Compound & Space group & Case & Functional & Remark & Formation energy at the VBM for charge state 0 [eV] \\
\hline
BiSb$_{3}$Te$_{6}$ & R-3m & vanadium dopant on a Sb site, in the growth regime where the defect forms most readily & ML-r2SCAN+rVV10 with HSE06 band edges & further charges may be stable & 0.63 \\
ZnCdSe$_{2}$ & Pmn2$_{1}$ & Zn$_{\mathrm{Cd}}$ defect, in the growth regime where the defect forms most readily & ML-r2SCAN with HSE06 band edges & further charges may be stable & -0.01 \\
wolframite-type NbGaO$_{4}$ & - & Ga$_{\mathrm{Nb}}$ defect, in the growth regime where the defect forms most readily & ML-r2SCAN with HSE06 band edges & further charges may be stable & 3.17 \\
Ba$_{6}$SeTe$_{5}$ & C2/m & V$_{\mathrm{Ba}}$ defect, in the growth regime where the defect forms most readily & ML-r2SCAN+rVV10 with HSE06 band edges & further charges may be stable & 2.62 \\
WMoSe4 & Amm2 & Se on W's site, in the growth that favours it most & ML-r2SCAN+rVV10 with HSE06 band edges & further charges may be stable & 2.95 \\
HfMg$_{2}$Se$_{4}$ & I-4 & V$_{\mathrm{Se}}$ defect, in the growth regime where the defect forms most readily & ML-r2SCAN+rVV10 with HSE06 band edges & further charges may be stable & 2.63 \\
Ca$_{6}$K$_{2}$Si$_{4}$O$_{15}$ & P2/c & N$_{\mathrm{O}}$ defect, in the growth regime where the defect forms most readily & ML-r2SCAN with HSE06 band edges & further charges may be stable & 1.74 \\
V$_{2}$Bi$_{4}$O$_{11}$ & P-1 & Sn$_{\mathrm{Bi}}$ defect, in the growth regime where the defect forms most readily & ML-r2SCAN with HSE06 band edges & further charges may be stable & 1.71 \\